A fitted model's guesses for materials that may not exist (not calculations).

When Cs6CaCl8 (No. 148) (at a temperature of 300 K) is calculated with ML-r2SCAN+rVV10, the ω at 90% κ_ph accumulation is 55.7 cm⁻¹.